Surrogate-model predictions for known or invented materials.

| Crystal | Symmetry | Theory | Predicted band gap E<sub>g</sub> [eV] |
|---|---|---|---|
| Ca3AsP | I4122 | ML-GW (G0W0 from r2SCAN) | 2.27 |
| LiGa3Au2C6O18 | P21 | ML-DFT-HSE06 | 3.58 |
| Na2RbLuH6 | I4/mcm | ML-DFT-HSE06 | 3.92 |
| TiCuBaNa<sub>2</sub>Si<sub>3</sub> | #31 | ML-DFT-HSE06 | 0.00 |
| Ta<sub>2</sub>SiAg<sub>2</sub>SO<sub>11</sub> | #14 | ML-DFT-HSE06 | 4.22 |
| Na<sub>2</sub>HfP<sub>2</sub>O<sub>8</sub> | #147 | ML-DFT-HSE06 | 6.95 |
| Re<sub>4</sub>Ge<sub>2</sub>Si<sub>5</sub> | #116 | ML-DFT-HSE06 | 1.05 |
| Nb<sub>2</sub>CdBa<sub>3</sub>O<sub>9</sub> | #164 | ML-DFT-HSE06 | 4.53 |
| Zn5SeS4 | I-4m2 | ML-HSE06+D3 | 3.13 |
| WInBaO<sub>5</sub> | #12 | ML-DFT-HSE06 | 1.65 |
| Co<sub>6</sub>CaSr<sub>2</sub>O<sub>12</sub> | #2 | ML-DFT-HSE06 | 2.96 |
| GaSc<sub>5</sub>Ni<sub>3</sub>Li<sub>6</sub>O<sub>15</sub> | #15 | ML-DFT-HSE06 | 5.06 |